Neural-network predictions for materials that may not exist (not first-principles results).

Within ML-r2SCAN, Y$_2$(BF$_4$)F$_5$ (P2$_1$/m, #11) is found to have an electronic permittivity by r2SCAN of 2.17.